Estimates for ideal, clean interfaces

| compound | functional | remark | work of separation [J/m²] |
|---|---|---|---|
| IrGe4(0001)/MgB2(10-10) stack | estimated r²SCAN+rVV10 | - | 2.68 |
| CaTi2O4(001)/Ga4GeO8(201) stack | estimated r²SCAN+rVV10 | this method failed a lab check: work of separation | 2.7 |
| Cu(001) in contact with LaInO3(010) | estimated r²SCAN+rVV10 | this method failed a lab check: a work of adhesion's change between two substrates | 2.13 |
| TiAl3(001)/Pd20Te7(01-12) stack | estimated r²SCAN+rVV10 | - | 3.68 |
| Pm-3m RuAl(111) on Fm-3m Pd(100) | estimated r²SCAN+rVV10 | - | 4.44 |
| Al(100)/tetragonal YSi2(101) stack | estimated r²SCAN+rVV10 | - | 1.75 |
| Y2Ge2O7(001)/KCl(100) stack | estimated r²SCAN+rVV10 | - | 0.44 |
| Ta2N(10-10)/Cu(100) stack | estimated r²SCAN+rVV10 | - | 3.62 |
| AuSn(0001)/Pd3S(001) stack | estimated r²SCAN+rVV10 | - | 2.44 |
| Ti(10-11)/MgAu(110) stack | estimated r²SCAN+rVV10 | - | 2.92 |
| Co2Al9(001)/cubic PbTiO3(100) stack | estimated r²SCAN+rVV10 | this method failed a lab check: work of separation | 2.34 |
| P63/mmc Tb(10-10) on R-3m RbLuS2(10-14) | estimated r²SCAN+rVV10 | this method failed a lab check: work of separation | 1.09 |
| Fm-3m ScS(100) on R-3c PrAlO3(11-20) | estimated r²SCAN+rVV10 | this method failed a lab check: work of separation | 1.14 |
| Ni3N(10-11)/CdAs2(110) stack | estimated r²SCAN+rVV10 | this method failed a lab check: work of separation | 2.75 |
| P63/mmc Ti3SiC2(0001) on 4H SiC(0001)B | estimated r²SCAN+rVV10 | this method failed a lab check: work of separation | 6.28 |